Machine-learning estimates for known or invented materials

Calculations on an isolated P impurity in Al with ML-DFT (r2SCAN) yield a heat of solution from its element of 0.69 eV.
With ML-DFT (r2SCAN), we obtain for As2BaO7Zn (P21/c) a hole mass of 9.3 m_e.
With ML-DFT (r2SCAN), we obtain for the (111) face of La5Ti5Zn4 (C2/m) a work function of 2.96 eV.
With ML-DFT (r2SCAN), we obtain for amorphous ZrO2 with a Ti3Tc metal gate (remark: a learned potential made the glass) a unrelaxed work of separation of 4.18 J/m².
Calculations on Ga2Mg4O25S6 (P-3) with ML-DFT (r2SCAN) yield an electron effective mass of 0.65 m_e.
With ML-HSE06 with spin–orbit coupling, we obtain for Si0.71875Ge0.28125/Si0.9375Ge0.0625 on Si0.25Ge0.75(001) (remark: this method failed a lab check) a hole barrier from the first layer into the second of 0.10 eV.
With ML-r²SCAN+rVV10, we obtain for the (-111) face of SSe (P1) a surface energy of 0.19 J/m2.
Calculations on Ag2Pd9Sn4V9 (Immm) with ML-DFT (r2SCAN) yield a formation energy of -0.29 eV/atom.
With ML-DFT (r2SCAN), we obtain for the (001) face of HLuMoO4 (C2/m) an ionization potential of 6.59 eV.
With ML-hybrid DFT (HSE06), we obtain for CdGeSe4Te (Cm) a predicted band gap of 1.05 eV.
With ML-DFT-LDA, we obtain for the (001) face of B4Co4Mg (Cmme) a surface energy of 2.49 J/m2.
With ML-DFT (r2SCAN), we obtain for LiCrTiO4 (Imma) an electron effective mass of 1.66 m_e.
With ML-r²SCAN with HSE06 band edges, we obtain for interstitial Ba in ZnBa3O4 (P-43m) (in the growth that favours it most) (remark: further charges may be stable) a formation energy with Fermi level in mid gap of 1.86 eV.
Calculations on a neutral O vacancy in Ir3O14Pb5 (R-3m) (O-rich growth conditions) with ML-DFT (r2SCAN) yield a formation energy of -0.04 eV.
With ML-r²SCAN+rVV10, we obtain for PdC10N2H10Br6 (P-1) an electron effective mass of 3.8 m_e.
Calculations on MgGa2F8 (Cmmm) with ML-DFT (r2SCAN) yield a predicted band gap of 6.16 eV.